Estimates, from a fitted model

# ML-estimated band gap [eV]; ML-estimated volume per atom [Å^3]; ML-estimated T_m [K]; ML-estimated ΔH_f [eV/atom]; ML-estimated incompressibility [GPa]
AsS<sub>16.8</sub>Se<sub>7.2</sub>I<sub>3</sub> (R3m, No. 160) | 2.04, 28.2, 439, 0.01, 12
Ba<sub>2</sub>YAlTe<sub>5</sub> | 1.46, 35.0, 1444, -1.53, 32
Tb(CuS)3 | 1.64, 17.65, 1410, -1.04, 78
Y<sub>3</sub>AsO<sub>7</sub> | 5.18, 13.02, 2073, -3.30, 140
Cu<sub>3</sub>S<sub>2</sub>Cl<sub>2</sub>O<sub>6</sub> | 3.71, 15.28, 573, -1.02, 28
CaZr<sub>4</sub>Cu<sub>3</sub>O<sub>12</sub> | 2.10, 11.24, 2059, -2.86, 190
Ge<sub>0.32</sub>Tl<sub>0.68</sub>Se | 1.38, 29.0, 732, -0.38, 20
NiN2 | 1.46, 8.34, 1238, 0.24, 210